Estimates, from a fitted model

For each compound: ML-estimated band gap [eV]; ML-estimated static dielectric constant; ML-estimated heat of formation [eV/atom]; ML-estimated melting point T_m [K]
R-3m GdTlS2: 2.19 23 -1.66 1600
Yb2Ga4HgSe10: 1.80 13 -1.06 1300
Rb2AgBiI6: 1.76 13 -0.91 750
K0.48Li0.12Sn2As2: 0.93 21 -0.26 810
Bi0.25Pr0.75VO4: 2.73 20 -2.83 1600
Sn0.1Pb0.9Se0.57S0.43: 0.23 230 -0.49 1200
K2Sr3Si3O9F2: 6.76 9 -3.30 1700
Ba3Sc10Cu12Si2Se17: 0.91 20 -1.23 1500
Cu0.59Ga0.575Ge0.399Si0.021S2: 2.45 9 -0.66 1200
O14Ru3SiSr6: 0.80 16 -2.56 1700
K1.2Na0.8S: 2.75 7.7 -1.30 1100
K4PbF6: 5.71 9 -2.73 970
AgYGeS4: 2.61 12 -1.10 1200
Sr2FeClS3: 1.43 12 -1.87 1400
B5ClO7: 7.31 4.4 -2.51 870
Li2NiGe3Se8: 1.56 11 -0.57 900